Estimates from a network trained on simulations (not calculations)

Calculations on a (100) slab of Sr4BiTe3 [Pm-3m] with ML-RPBE yield a RPBE-calculated hydrogen adsorption energy ΔE_H* of -0.19 eV.

Calculations on a (22-3) slab of Ag2GaS3 [Cc] with ML-RPBE yield a RPBE-calculated hydrogen adsorption energy ΔE_H* of -0.58 eV.